Within ML-r2SCAN, SrCoPdTe$_2$ (P4/nmm) is found to have a Ranganathan–Ostoja-Starzewski anisotropy index of 0.24.
BaCoF$_4$ (Cc) was studied in ML-r2SCAN+U, where its Ranganathan–Ostoja-Starzewski anisotropy index equals 0.8.
Within ML-r2SCAN, CaCoRuSi$_2$ (I-4m2) is found to have a Ranganathan–Ostoja-Starzewski anisotropy index of 0.28.
Ba$_4$Ca$_4$ZnFe$_3$ (P4/nmm) was studied in ML-r2SCAN+rVV10, where its Ranganathan–Ostoja-Starzewski anisotropy index equals 1.1.
ScAl2Si9Rh12 (Cmcm) was studied in ML-r2SCAN, where its Ranganathan–Ostoja-Starzewski anisotropy index equals 0.28.
Sm$_3$OSF$_5$ (Pm) was studied in ML-r2SCAN, where its Ranganathan–Ostoja-Starzewski anisotropy index equals 0.3.
Nb$_2$Rh$_2$InBi (I-42d) was studied in ML-r2SCAN, where its Ranganathan–Ostoja-Starzewski anisotropy index equals 0.05.
Within ML-r2SCAN+rVV10, SnSbSe (C2/m) is found to have a Ranganathan–Ostoja-Starzewski anisotropy index of 5.
Within ML-r2SCAN, Mg$_2$AsO$_3$(PO$_4$) (Cm) is found to have a Ranganathan–Ostoja-Starzewski anisotropy index of 0.7.
GaFe$_6$SnPd$_4$Rh$_3$ (R3m) was studied in ML-r2SCAN, where its Ranganathan–Ostoja-Starzewski anisotropy index equals 2.7.
Within ML-r2SCAN, Ta$_4$GeC$_2$Mg (P-6m2) is found to have a Ranganathan–Ostoja-Starzewski anisotropy index of 0.7.
Within ML-r2SCAN, Ba$_2$Ru$_4$In$_3$Sn (P-4m2) is found to have a Ranganathan–Ostoja-Starzewski anisotropy index of 0.5.